Predictions of a model fitted to DFT for real and hypothetical materials (not simulated directly)

formula	functional	remark	predicted Tauc gap [eV]
amorphous Lu71Y29 oxide	ML-r2SCAN with HSE06's shift	a learned potential made the glass; this method failed a lab check	5.02